Surrogate-model predictions

At the ML-HSE06 level, a pair made of Mg substituting for Si and Ba substituting for Si in zinc-blende SiGe (alloy in an ordered configuration) shows a binding energy E<sub>b</sub> for (Ba<sub>Si</sub>-Mg<sub>Si</sub>)[0] from Ba<sub>Si</sub>[0] + Mg<sub>Si</sub>[0] (isolated defects minus complex) of 0.73 eV. According to ML-estimated HSE06, Be on Sn's site next to Lu on Sn's site in rutile SnO2 (space group P42/mnm) has a binding energy E<sub>b</sub> for neutral pair from neutral constituents (isolated defects minus complex) of 1.53 eV. According to estimated HSE06, a pair made of a Ga monovacancy and Mg substituting for In in CuAu-I ordered GaInAs<sub>2</sub> (alloy in an ordered configuration) has a binding energy E<sub>b</sub> for (Mg<sub>In</sub>-V<sub>Ga</sub>)[0] from Mg<sub>In</sub>[1-] + V<sub>Ga</sub>[1-] + 2 h⁺ (isolated defects minus complex) of 0.25 eV. At the estimated r²SCAN level, Cu migration by the vacancy mechanism in Al2O3 (space group R-3c) (corundum, on Al's site, paired with a vacancy of Al, charge -5) shows a migration barrier of 2.23 eV. At the surrogate HSE06 level, a pair made of antisite N on the O sublattice and Ca substituting for Si in sinoite (disilicon dinitride oxide) shows a binding energy E<sub>b</sub> for Fermi level in the middle of the gap (isolated defects minus complex) of -1.09 eV. According to estimated HSE06, Ba on Zr's site next to Ge on Zr's site in monoclinic ZrO2 (space group P21/c) (remark: shallow levels aren't counted) has a transition level (2-/4-) above E<sub>v</sub> of 4.3 eV. According to ML-estimated HSE06, F on As's site next to K on B's site in cubic BAs (space group F-43m) has a binding energy E<sub>b</sub> for (F<sub>As</sub>-K<sub>B</sub>)[2+] from F<sub>As</sub>[2+] + K<sub>B</sub>[0] (isolated defects minus complex) of 2.89 eV. At the ML-estimated HSE06 level, diffusion of the Lu<sub>C</sub>-V<sub>C</sub> complex in diamond-cubic carbon (-1 charge state) shows a migration barrier of 8.71 eV.